Estimated by a model fitted to DFT

Within surrogate r2SCAN+rVV10, W(111) (Im3̄m)/ScSe(100) (Fm3̄m) is found to have an ideal work of separation of 2.6 J/m².

Ag(111) (Fm3̄m)/K₃P(0001) (P6₃/mmc) was studied in surrogate r2SCAN+rVV10 (remark: this method failed a lab check: work of separation), where its ideal work of separation equals 0.56 J/m².

Pm-3m BaMoO3(110) on Pnma LaLuO3(100) was studied in surrogate r2SCAN+rVV10 (remark: this method failed a lab check: work of separation), where its ideal work of separation equals 2.73 J/m².

Re(0001)/RuO₂(110) (rutile structure) was studied in surrogate r2SCAN+rVV10 (remark: this method has passed no lab check, and failed one on pairs that react), where its ideal work of separation equals 3.23 J/m².

K₂PdCl₆(110) (Fm3̄m)/PbTiO₃(110) (Pm3̄m) was studied in surrogate r2SCAN+rVV10, where its ideal work of separation equals 0.47 J/m².

MnTiO₃(011̄2) (R3̄)/TlCl(100) (Pm3̄m) was studied in surrogate r2SCAN+rVV10, where its ideal work of separation equals 0.38 J/m².

ZrTe(112̄0) (P6̄m2)/KLaO₂(0001) (R3̄m) was studied in surrogate r2SCAN+rVV10 (remark: this method failed a lab check: work of separation), where its ideal work of separation equals 0.31 J/m².

TaTe₂(201̄) (C2/m)/Ti₃O(101̄1) (P3̄1c) was studied in surrogate r2SCAN+rVV10, where its ideal work of separation equals 1.96 J/m².